Surrogate-model predictions

According to estimated HSE06, Y replacing a Hf atom next to a N atom at an interstitial site in monoclinic HfO2 has a binding energy in the neutral charge state of 2.6 eV.